Q: What does ML-r²SCAN give for In3N2Zr5 (I4/mmm)?
A: The estimated band gap is 0.00 eV.

Q: What does ML-r²SCAN give for Ti3Si on amorphous SiO2 (remark: a learned potential made the glass)?
A: The unrelaxed work of separation is 2.31 J/m².

Task: estimate the ML-r²SCAN+rVV10 result for ClFN2Zn4 (I-42m).
Answer: hole mass 1.46 m_e

Task: estimate the ML-r²SCAN+U result for the Ca_O + O_Ca antisite pair in CaO4V2 (R3m) (charge: 0).
Answer: energy to exchange two nearby atoms 7.59 eV